The following values are all machine-learning estimates of the named functional's results, rather than calculations or measurements. Some random noise has been added.

At the surrogate r2SCAN level, the work of adhesion (energy per area to part the interface into relaxed surfaces, leaving the impurity where the energy is lower) for the TiN(001)/rhenium diboride-type ReB2(11-20) stack with 8.9e14 atoms/cm² of Ti between the layers (remark: not checked against measurements) is about 2.3 J/m².
For SiGe containing the Re_Ge substitutional defect and substitutional In on the Si site as nearest neighbours, we find the surrogate HSE06 binding energy (drop in energy from two distant neutral defects to one neutral pair) to be about -0.1 eV.
Surrogate HSE06 predicts the pair dissociation energy (energy needed to split the neutral pair into isolated neutral defects) for Ge (Fd-3m) with Hf substituting for Ge sitting right next to the Mn-on-Ge substitution to be about 1.3 eV.
Evaluating the neutral-pair binding energy (positive when the pair is more stable than its separate neutral parts) for Co substituting for Ge next to vanadium occupying one Ge site in SiGe, ordered as zinc blende (the real alloy is random) with surrogate HSE06 gives about 1.15 eV.
The surrogate HSE06 data give the pair dissociation energy (energy needed to split the neutral pair into isolated neutral defects) for one Ti atom in place of a host Y atom immediately neighbouring interstitial Ru in Y2O3 (Ia-3) as 1.78 eV.
For Ru(0001) in contact with HfO2(001) (tetragonal zirconia structure) across an interface containing N at 2.6 atoms per nm² (remark: this method failed a lab check: a work of adhesion's change between two substrates), surrogate r2SCAN+rVV10 gives the impurity-modified work of separation as about 1.7 J/m².
The surrogate r2SCAN+rVV10 prediction for the separation energy per unit area (after relaxation, impurity kept on the side that minimizes the energy) of the In(101)/Al-ended 211 MAX-type Ta2AlC(0001) stack with H impurities at 9.2e14 cm⁻² between the layers (remark: this method has passed no lab check, and failed one on pairs that react) is 1.07 J/m2.
Property: neutral-state binding energy; system: the 1NN complex of the Ag-on-Si substitution with Li at a site normally held by Ge in SiGe, ordered as zinc blende (the real alloy is random); surrogate HSE06 value: 1.5 eV.
The surrogate r2SCAN number for the energy of segregation (dopant at the optimal interface site minus dopant in the semiconductor) of Sb at a site normally held by Si at the junction of LaGe and Si(110) (remark: an idealized interface) is -1.51 eV.
Density functional theory with surrogate r2SCAN puts the minimum segregation energy (interface minus semiconductor interior, at the most favourable site) for interstitial Cr at the Pb/Ge(001) interface (remark: an idealized interface) at -1.6 eV.
The pair binding energy (neutral charge states, negative if unbound) for the first-neighbour pair formed by one Ta atom in place of a host Si atom and the Ni-on-Ge substitution in SiGe (F-43m), according to surrogate HSE06, is 2.0 eV.
We report the surrogate r2SCAN segregation energy per dopant atom for a substitutional Ga atom at the plane of contact between amorphous CaO and Si(001) (remark: an idealized interface; a learned potential made the glass) as -0.1 eV.
Surrogate r2SCAN+rVV10 | the Nb(110)/BaO-ended cubic perovskite-type BaTiO3(001) boundary decorated with 0.42 ML of N (remark: this method failed a lab check: a work of adhesion's change between two substrates) | work of separation (relaxed separated slabs minus the joined interface, per unit area, with the impurity on its preferred side) | 1.2 J/m²
Question: For the dopant-decorated vacancy Se3V in germanium, what is the full dissociation energy (cost of separating the cluster into a vacancy and individual dopants, all neutral) in surrogate HSE06? Answer: about 6.68 eV.
When the ErAu/SiGe(110) heterointerface hosting the Au interstitial (remark: an idealized interface) is treated with surrogate r2SCAN, the dopant segregation energy (positive if the dopant prefers the semiconductor interior to every interface site) is -3.5 eV.
According to surrogate HSE06, the binding energy of the added interstitial for silicon containing a single Mo interstitial attached to the vacancy-centred Se2V cluster (remark: all defects neutral) equals 1.8 eV.
The surrogate HSE06 value of the neutral-pair binding energy for the first-neighbour pair formed by Hf substituting for Ga and a single Br atom replacing As in zinc-blende GaAs is about -0.2 eV.
In this work, the neutral complex binding energy for a single Pt atom replacing Ge and substitutional Ru on the Si site on neighbouring sites in SiGe, ordered as zinc blende (the real alloy is random) at the surrogate HSE06 level is 0.1 eV.
